Machine-learning estimates, not calculations

monoclinic hafnia, O_Hf-Si_Hf complex by ML-predicted DFT-HSE06 (remark: shallow levels aren't counted) → trap level Et − Ev (3−/4−) 4.44 eV
α-aluminum oxide, La_Al-Li_Al complex by surrogate DFT-HSE06 (remark: shallow levels aren't counted) → trap level Et − Ev (2+/+) 0.29 eV
β-Si3N4 (P63/m), Li on Si's site next to a vacancy of N by ML-predicted DFT-HSE06 (remark: shallow levels aren't counted) → trap level Et − Ev (0/2−) 1.83 eV
α-quartz silicon dioxide, Sr_Si-Nᵢ complex by ML-estimated DFT-HSE06 (remark: shallow levels aren't counted) → trap level Et − Ev (−/2−) 5.5 eV
wurtzite AlN (P63mc), Be on Al's site next to Sc on Al's site by ML-estimated DFT-HSE06 (remark: shallow levels aren't counted) → trap level Et − Ev (0/−) 1.04 eV
diamond (carbon), Si_C-Crᵢ complex by ML-DFT-HSE06 (remark: shallow levels aren't counted) → trap level Et − Ev (0/−) 4.6 eV
β-gallium(III) oxide, S_O-Ta_Ga complex by estimated DFT-HSE06 (remark: shallow levels aren't counted) → trap level Et − Ev (+/0) 3.67 eV
rutile GeO2 (P42/mnm), Nb on Ge's site next to Zn on Ge's site by ML-predicted DFT-HSE06 (remark: shallow levels aren't counted) → trap level Et − Ev (0/−) 0.83 eV
rutile TiO2 (P42/mnm), Mg on Ti's site next to interstitial F by surrogate DFT-HSE06 (remark: shallow levels aren't counted) → trap level Et − Ev (2−/3−) 0.87 eV
4H-SiC (P63mc), Al on Si's site next to Sb on C's site by estimated DFT-HSE06 (remark: shallow levels aren't counted) → trap level Et − Ev (2+/+) 0.18 eV
A-lanthana, Mo_La-P_La complex by estimated DFT-HSE06 (remark: shallow levels aren't counted) → trap level Et − Ev (0/−) 4.2 eV
zinc-blende aluminum arsenide, Zn_Al-Feᵢ complex by ML-predicted DFT-HSE06 (remark: shallow levels aren't counted) → trap level Et − Ev (+/0) 0.56 eV
zinc-blende indium(III) phosphide, Ag_In-Ga_P complex by surrogate DFT-HSE06 (remark: shallow levels aren't counted) → trap level Et − Ev (−/2−) 1.24 eV
HfSiO4 (I41/amd), Mn on Si's site next to interstitial H by ML-DFT-HSE06 (remark: shallow levels aren't counted) → trap level Et − Ev (0/−) 3.53 eV
zinc-blende SiGe (F-43m), O on Si's site next to a vacancy of Si, an ordered alloy by ML-predicted DFT-HSE06 (remark: shallow levels aren't counted) → trap level Et − Ev (0/−) 0.61 eV
zinc-blende gallium(III) arsenide, Cl_As-Sn_Ga complex by ML-DFT-HSE06 (remark: shallow levels aren't counted) → trap level Et − Ev (3+/2+) 0.31 eV